Estimates, from a fitted model

Columns: ML-estimated resistivity [μΩ-cm]; ML-estimated shear modulus [GPa]; ML-estimated bulk modulus [GPa]; ML-estimated melting point [kelvin]; ML-estimated highest phonon frequency [cm⁻¹]
Sr0.02Ca0.98Pd5 19.3, 55, 135, 1800, 275
La2Bi (I4/mmm) 238, 26.7, 52, 1900, 119
Sr0.75Eu0.25Co1.92As2 97, 39.9, 59, 1400, 277
ZrCu0.75Au0.25 48.3, 43.5, 119, 1300, 208
V2As3 250, 83, 121, 1500, 329
YbOs3B2 122, 112, 269, 2500, 621
Ce3Al0.05In0.95C0.934N0.025 172, 33.2, 58, 1500, 346
PrAs2Pt2C 189, 48.4, 141, 1500, 662
AlSi 28.0, 47.2, 83, 960, 415
Mg2Ni3 18.8, 48.9, 108, 1300, 338
Li2CuSi2 17.3, 43.2, 66, 1100, 486
EuCuIn 53, 25.5, 48.2, 1000, 167
LiNiAs 79, 29.7, 77, 1100, 342
HfCuBi 74, 43.1, 92, 1400, 198
Dy(Bi3Tb)4 76, 19.1, 57, 1200, 134